barium nickel diphosphate (BaNiP2O7) (No. 14), pair of Ni_Ba and Ba_Ni antisite defects, charge: 0 by ML-r²SCAN+U => close anti-site pair energy 2.93 eV
skutterudite iridium triarsenide (100) surface, from the bulk band edges by ML-HSE => ionization potential (IP) 4.74 eV
a-HfO2-ZrO2-Al2O3-TiO2 (molar ratio 36.6:30.9:14.3:18.3) by ML-r²SCAN+rVV10 (remark: a learned potential made the glass) => gravimetric density 6.19 g cm⁻³
NiGe3O8 (No. 14), N-on-Ge substitution (N_Ge), optimal growth conditions for forming the defect by ML-r²SCAN with HSE06 band edges (remark: further charges may be stable) => midgap formation energy 5.25 eV